Sc2VMn3 (No. 123) was studied in ML-DFT-r2SCAN, where its interband part of Im ε(ω) at a photon energy of 5 eV equals 7.87.